# A fitted model's guesses

With ML-r²SCAN and r²SCAN+rVV10, we obtain for BiHg3S4Br [No. 186] a highest LO frequency of the IR-active modes of 323 cm-1.
Calculations on PtTl2Cl4 [No. 123] with ML-r²SCAN and r²SCAN+rVV10 yield a highest LO frequency of the IR-active modes of 315 cm-1.
Calculations on K5Se3 [No. 87] with ML-r²SCAN+rVV10 and r²SCAN yield a highest LO frequency of the IR-active modes of 195 cm-1.
Calculations on AuCaO2 [No. 11] with ML-r2SCAN meta-GGA yield a highest LO frequency of the IR-active modes of 651 cm-1.
With ML-PBEsol+U, we obtain for yttrium ruthenate [No. 227] a highest LO frequency of the IR-active modes of 685 cm-1.
Calculations on CrNbZn2O6 [No. 139] with ML-r²SCAN+U and HSE06 yield a highest LO frequency of the IR-active modes of 828 cm-1.
Calculations on Mg3Se2Te [Cc] with ML-r²SCAN and r²SCAN+rVV10 yield a highest LO frequency of the IR-active modes of 330 cm-1.
Calculations on ordered Al0.5Ga0.5VSnO5 [No. 2] with ML-r²SCAN+U and HSE06 yield a highest LO frequency of the IR-active modes of 827 cm-1.
Calculations on HgBaCsF6 [No. 74] with ML-r²SCAN and HSE06 yield a highest LO frequency of the IR-active modes of 479 cm-1.
Calculations on Mg3Hf2ZrN6 [C2/m] with ML-r2SCAN meta-GGA yield a highest LO frequency of the IR-active modes of 679 cm-1.
With ML-r2SCAN meta-GGA, we obtain for ordered Mg0.625Zn0.375Se2 [No. 6] a highest LO frequency of the IR-active modes of 310 cm-1.
Calculations on SrCa4Te5 [I4/mmm] with ML-r²SCAN and r²SCAN+rVV10 yield a highest LO frequency of the IR-active modes of 223 cm-1.
Calculations on Al3(PO4)2(OH)2 [P21] with ML-r²SCAN+U and HSE06 yield a highest LO frequency of the IR-active modes of 3676 cm-1.
With ML-r2SCAN meta-GGA, we obtain for LuHfO3 [C2] a highest LO frequency of the IR-active modes of 668 cm-1.
With ML-r²SCAN+U and HSE06, we obtain for CrAlSbO6 [No. 102] a highest LO frequency of the IR-active modes of 825 cm-1.
With ML-r²SCAN and r²SCAN+rVV10, we obtain for PtAs2Se6 [No. 5] a highest LO frequency of the IR-active modes of 281 cm-1.
With ML-r2SCAN meta-GGA, we obtain for ZnLiGe3N5 [No. 4] a highest LO frequency of the IR-active modes of 859 cm-1.
Calculations on Li5VO5 [C2/m] with ML-r2SCAN meta-GGA yield a highest LO frequency of the IR-active modes of 846 cm-1.
Calculations on Na2Cd3(V2O7)2 [P-1] with ML-r2SCAN meta-GGA yield a highest LO frequency of the IR-active modes of 990 cm-1.
Calculations on Fr2Te2PtAu2Cl12 [I4/mmm] with ML-r²SCAN+rVV10 and r²SCAN yield a highest LO frequency of the IR-active modes of 358 cm-1.
Calculations on Tl3Sr4NaN6 [No. 62] with ML-r2SCAN meta-GGA yield a highest LO frequency of the IR-active modes of 667 cm-1.
With ML-r2SCAN meta-GGA, we obtain for Hf3CeO8 [No. 2] a highest LO frequency of the IR-active modes of 748 cm-1.
With ML-r2SCAN meta-GGA, we obtain for magnesium pyrophosphate [No. 12] a highest LO frequency of the IR-active modes of 1294 cm-1.
With ML-r²SCAN and r²SCAN+rVV10, we obtain for potassium tetrachlorozincate [No. 62] a highest LO frequency of the IR-active modes of 331 cm-1.